# Values estimated by a neural network (not first-principles results)

## tetragonal Bi2Ba3O5F2 (I4/mmm)
ML-r²SCAN shifted to the HSE06 gap results
efficiency of an ideal solar cell 0.5 μm thick by direct absorption: 14.6 %

## tetragonal Ge5Se4S (P-4m2)
ML-r²SCAN+rVV10 shifted to the HSE06 gap results
efficiency of an ideal solar cell 0.5 μm thick by direct absorption: 21.7 %

## orthorhombic Sn5Al2Pa2BaO15 (Fddd)
ML-r²SCAN shifted to the HSE06 gap results
efficiency of an ideal solar cell 0.5 μm thick by direct absorption: 6.5 %

## monoclinic Ge18H14NbNO (P21)
ML-r²SCAN+rVV10 shifted to the HSE06 gap results
efficiency of an ideal solar cell 0.5 μm thick by direct absorption: 25.7 %